Machine-learning estimates, not calculations

Q: What does ML-r²SCAN+rVV10 give for Fm-3m TmN(100) on R-3m Ba2PCl(10-14)?
A: The interface separation energy is 0.68 J m⁻².